Ba2MnS3 in Pnma, neutral vacancy on the manganese sublattice, Mn-rich
functional: ML-r2SCAN+rVV10
unrelaxed formation energy E_f: 4.14 eV